A machine-learned model estimated all of the following values to approximate the stated functional; they are not calculations or measurements. Some random noise has been added.

This section concerns a pair of adjacent defects in 1L-WS2 comprising an extra oxygen atom on the monolayer and fluorine on the S sublattice, whose defect binding energy (pair and separate parts all uncharged, positive means bound) in ML-predicted HSE is 2.1 eV.
For reference, the ML-predicted HSE Eb (positive if bound) for neutral pair from neutral constituents for the (Co_{Ga} + Pd_{Ga}) complex in GaP is about 0.6 eV.
ML-predicted HSE | the (Li_In–H_i) defect complex in bixbyite In2O3 (Ia-3, No. 206) | binding energy of the complex (> 0 is attractive) for neutral defects | 2.8 eV
The ML-predicted HSE binding energy (neutral defects, positive if bound) for Ti in an interstitial position complexed with Pd in an interstitial position (Ti_i–Pd_i) in hafnon (HfO4Si) is 1.9 eV.
The binding energy (energy released on pairing) for neutral pair from neutral constituents obtained with ML-predicted HSE for Zn on Ti's site next to interstitial F in anatase TiO2 (I41/amd) is about 0.4 eV.
For an Al substitutional on Mo complexed with interstitial vanadium in 2H-MoS2, we find the ML-predicted HSE binding energy (positive means attraction) for neutral pair from neutral constituents to be 1.4 eV.
